Sn<sub>15</sub>Ni<sub>36</sub>Nb<sub>9</sub>Zr (P-3m1)
functional: ML-r²SCAN
density of states at the Fermi energy: 0.577 per eV per atom

Ba2Mg2Ag (C2/c)
functional: ML-r²SCAN
density of states at the Fermi energy: 0.84 per eV per atom

AgY<sub>2</sub>Ge<sub>2</sub> (C2/m)
functional: ML-r²SCAN
density of states at the Fermi energy: 0.417 per eV per atom

In<sub>4</sub>Sc<sub>2</sub>La<sub>3</sub> (C2/m)
functional: ML-r²SCAN
density of states at the Fermi energy: 0.652 per eV per atom

SrRhSi (P213)
functional: ML-r²SCAN
density of states at the Fermi energy: 0.632 per eV per atom

Cu<sub>26</sub>Ti<sub>9</sub>Ta<sub>6</sub>Mg<sub>39</sub> (Pmm2)
functional: ML-r²SCAN
density of states at the Fermi energy: 0.439 per eV per atom

IrLaUZr<sub>2</sub> (P4/mmm)
functional: ML-r²SCAN
density of states at the Fermi energy: 0.97 per eV per atom

Ni7Mg6 (R-3m)
functional: ML-r²SCAN
density of states at the Fermi energy: 0.710 per eV per atom

HfCu4Pt (F-43m)
functional: ML-r²SCAN
density of states at the Fermi energy: 0.303 per eV per atom

Ca3Pd2In9 (Immm)
functional: ML-r²SCAN
density of states at the Fermi energy: 0.316 per eV per atom

Ni<sub>5</sub>Mn (P-6m2)
functional: ML-r²SCAN
density of states at the Fermi energy: 0.98 per eV per atom

IrPd<sub>2</sub>Nb (I4/mmm)
functional: ML-r²SCAN
density of states at the Fermi energy: 0.490 per eV per atom

ScSrB<sub>12</sub> (P4/mmm)
functional: ML-r²SCAN
density of states at the Fermi energy: 0.086 per eV per atom

Au<sub>5</sub>HfPt<sub>4</sub> (P4/mmm)
functional: ML-r²SCAN
density of states at the Fermi energy: 0.430 per eV per atom

AgB (P-6m2)
functional: ML-r²SCAN
density of states at the Fermi energy: 0.198 per eV per atom

IrB (iridium monoboride) (P6<sub>3</sub>/mmc)
functional: ML-r²SCAN
density of states at the Fermi energy: 0.144 per eV per atom